Neural-network predictions for possibly hypothetical materials

Compound  Theory  Interfacial energy [J/m²]
film of Ta2Ni on BeTe(110)  ML-DFT (r2SCAN)  1.2